Estimated by a model fitted to DFT

Calculations on trigonal CaI2(0001) covered by L21 Co2FeAl(110) with ML-predicted r²SCAN+rVV10 (remark: this method failed a lab check: work of separation) yield a work of separation of 0.25 J/m². With ML-predicted r²SCAN+rVV10, we obtain for an Y(0001) coating on Mo2N(101) (remark: this method has passed no lab check, and failed one on pairs that react) a work of separation of 3.96 J/m².